Surrogate-model predictions

TiO2 (I41/amd), vacancy-assisted Br on O sites (with V_O) in the +3 charge state, anatase | ML-estimated HSE06 | migration enthalpy: 2.04 eV
Al2O3 (R-3c), +6 state of the Te interstitial, corundum | ML-HSE06 | migration energy: 4.94 eV